Estimates, from a fitted model

compound | ML-estimated band gap [electronvolts]
LaCd2HI6, 2.70
Cs2La2Sb2S9, 2.44
As0.95P0.05S, 2.36
Sm6Eu2Ni3Se2S12, 0.98
Ga0.72Sb1.28Te0.006, 0.54
TbZrAgS4, 1.71
Al1.98Fe0.02O3, 5.74
Tb3AsO3, 1.34
K2PbO2 (space group Immm), 2.55
K2Hg3Se4, 1.86
K2SbO3F, 4.00
Na9Sr2Ag2Sb5, 1.13
Li0.6Ag0.4S2, 2.23
Ru0.94Bi0.06O2, 0.49
Ga1.99Sn0.01O3, 4.94
CuGe2O5, 3.31
SrSiCd0.95Hg0.05S4, 3.55
Sn0.2Ge0.8Se2, 2.10
Sc0.4In0.6BO3, 5.25
Ca1.98Ce0.02Ge (space group Pnma), 1.09
Cr4BrCl3O4, 2.29
Ca3BAs3, 1.37
Te0.45PbSe0.35S0.18O0.02 (space group Fm-3m), 0.35
Mg1.4Sr0.6SbN3, 2.44
Ba6Mg6Sb3As3P2, 0.98
Sn0.7Ca0.3S, 1.27
As0.8GaN0.2, 1.07
Ti4Ge2O9F2, 2.65
Ca2LaMnO6, 1.87
BaAlH5, 3.65
Li0.6Zn0.1Ge1.9Ga0.4N3, 3.53
Zn2TeSe0.85S0.15 (space group I-42d), 2.25